Surrogate-model predictions

| crystal | system | theory | remark | transition level below conduction band (+4/+3) [eV] |
|---|---|---|---|---|
| m-HfO2 | O_i-Mn_i pair | estimated HSE06 | shallow levels aren't counted | 4.86 |